Estimates from a network trained on simulations (not calculations)

## Ta2Ge5SeO13 (P2_1/c, #14), Ti on the Ta site (Ti_{Ta}), in the growth that favours it most
ML-r2SCAN with HSE06 band edges results
remark: further charges may be stable
formation energy for EF in the middle of the band gap: 0.2 eV

## double perovskite Ca2NbScO6, at 300 K
ML-r2SCAN+U results
isotopically pure κph: 5 W/mK

## MgWSi (Pnma, #62), (101) slab
ML-r²SCAN results
electron work function: 3.8 eV

## Pb4Te3I2 (C2/m, #12)
ML-r2SCAN+rVV10 results
effective mass of electrons: 0.26 m_0

## TlPaO3 (Pm-3m, #221)
ML-r2SCANh results
static dielectric constant ε0: 46

## monolayer SnO on In(001)
ML-r2SCAN+rVV10 results
unrelaxed W_sep: 0.3 J m⁻²

## Ba2GaAsP (Pmmn, #59)
ML-r2SCAN+rVV10 results
predicted band gap Eg: 0.0 eV

## amorphous MgSiO3 on GaN
ML-r2SCAN with hybrid band edges results
remark: a learned potential made the glass; this method failed a lab check
conduction-band offset ΔEc (barrier for electrons): 3.0 eV

## Sr2YGeO6 (Fm-3m, #225)
ML-HSE06 results
predicted band gap Eg: 0.0 eV

## Ti10C9 (C2/c), (31-1) surface
ML-r²SCAN results
electron work function: 4.1 eV

## CaMn(TeO4)2 (I-4m2, #119)
ML-r2SCAN+U results
remark: without LO-TO splitting
highest phonon wavenumber at q = 0 (without LO–TO splitting): 809 1/cm

## Cu2ErScS4 (I-4, #82)
ML-r2SCANh results
static dielectric constant ε0: 10